Estimated by a model fitted to DFT

estimated HSE06 run on hafnium zirconium oxide (HfZrO4) (Pc), complex formed by copper on the hafnium site and silver on the zirconium site (Cu_Hf–Ag_Zr), an ordered alloy finished: E_bind (positive = bound) for neutral defects = 1.05 eV